Approximate values: calculated results with some random noise added.

In this work, the metastable transition level above valence band (-1/-2) for the Ge_Y–Ca_Y pair in C-type O3Y2 at the approximate HSE06 hybrid DFT level is 2.5 eV.
The approximate HSE06 hybrid DFT value of the migration barrier (in all three dimensions) for As hopping between interstitial positions in zincblende GaP (F-43m, +1 charge state) is about 1.2 eV.
Density functional theory with approximate HSE06 + SOC puts the electron barrier from the first layer into the second for the In0.25Ga0.75As0.625Sb0.375–In0.25Ga0.75As0.4375Sb0.5625 heterointerface on InAs0.5P0.5(001) at about 0.2 eV.
For reference, the approximate HSE06 hybrid DFT metastable transition level below conduction band (+2/+1) for Al on Ga's site next to C on O's site in β-Ga2O3 (C2/m) (remark: Al_Ga–C_O(+2) has rearranged away from the named sites; the host may rearrange around Al_Ga–C_O(+2)) is about 1.53 eV.
Result for the S_O–Al_Ga pair in monoclinic Ga2O3 (remark: Al_Ga–S_O(+6) can rearrange into a lower defect; Al_Ga–S_O(+6) may not be converged; the host may rearrange around Al_Ga–S_O(+6); S_O(+4) may not be converged; the host may rearrange around S_O(+4)), approximate HSE06 hybrid DFT level, binding energy (positive if they attract) (Fermi level at the host's own trapped hole's level): about 0.35 eV.
